Sr8BiSb5 [I-4] was studied in ML-r²SCAN, where its shear sound velocity equals 1.9 km s⁻¹.

Within ML-HSE06, ZnMn$_{3}$O$_{4}$ [Cmmm, orthorhombic] is found to have a total magnetic moment per atom of 0.00 μB/atom.

Within ML-r²SCAN, ZnCu$_{2}$Se$_{3}$ [Cc, monoclinic] is found to have a mass per unit volume of 5.7 g/cc.

Within ML-r2SCAN+rVV10, I41/a NbO2(100) on I4/mmm BaO2(001) is found to have an interface dipole potential step ΔV of 0.4 eV.